formula & symmetry & method & result \\
\hline
V$_3$SbO$_{10}$ & No. 85 & ML-r²SCAN & electronic permittivity 5.84 \\
CrSnPaO6 & P1 & ML-r²SCAN+U and HSE06 & electronic permittivity 4.58 \\
BaSr11V24O72 & Pm & ML-r²SCAN & electronic permittivity 3.61 \\
CaPb$_3$O$_4$ & No. 1 & ML-r²SCAN & electronic permittivity by r2SCAN 5.47 \\
Be9Si2Ge4As14 & P-4m2 & ML-r²SCAN & electronic permittivity 10.4 \\
CuIrS$_2$ & No. 166 & ML-HSE06 & electronic permittivity 8.7 \\
Y3HgBi6ClO14 & I-42m & ML-r²SCAN and HSE06 & electronic permittivity 5.04 \\
Tl$_{12}$Te$_2$Se$_3$S & No. 8 & ML-r²SCAN & electronic permittivity by r2SCAN 13.6 \\
CsY$_2$BiSeBr$_8$ & No. 1 & ML-r²SCAN and r²SCAN+rVV10 & electronic permittivity 3.58 \\
FeIn2SnS6 & C2221 & ML-r²SCAN & electronic permittivity by r2SCAN 7.16 \\
CsCH$_3$ & No. 160 & ML-r²SCAN & electronic permittivity by r2SCAN 2.55 \\
CsFe$_3$(SO$_4$)$_2$(OH)$_6$ & No. 166 & ML-r²SCAN+U and HSE06 & electronic permittivity 3.05 \\
Sr$_2$HfSnBi$_4$O$_{12}$ & No. 1 & ML-r²SCAN & electronic permittivity by r2SCAN 5.03 \\
PbFePuO$_6$ & No. 163 & ML-r²SCAN+U and HSE06 & electronic permittivity 6.04 \\
SrSO$_3$ & No. 62 & ML-HSE06 & electronic permittivity 2.84 \\
CoScO$_3$ & No. 148 & ML-r²SCAN & electronic permittivity by r2SCAN 6.34 \\
Cs2BaHg2Se2S2 & Pbcn & ML-r²SCAN and r²SCAN+rVV10 & electronic permittivity 4.84 \\
Cd$_2$ZnSe$_2$S & No. 36 & ML-r²SCAN and r²SCAN+rVV10 & electronic permittivity 6.06 \\
LiCrS$_2$O$_6$ & No. 15 & ML-r²SCAN+U and HSE06 & electronic permittivity 3.10 \\
Ag$_2$BaTiS$_4$ & No. 82 & ML-HSE06 & electronic permittivity 6.12 \\
GaNbF$_6$ & No. 67 & ML-HSE06 & electronic permittivity 2.47 \\
PO(TeO$_3$) & No. 54 & ML-HSE06 & electronic permittivity 3.59 \\
MgBeAl$_3$BO$_8$ & No. 123 & ML-r²SCAN & electronic permittivity by r2SCAN 2.98 \\
Cs$_5$Na$_2$Ag$_3$F$_{10}$ & No. 57 & ML-HSE06 & electronic permittivity 2.39 \\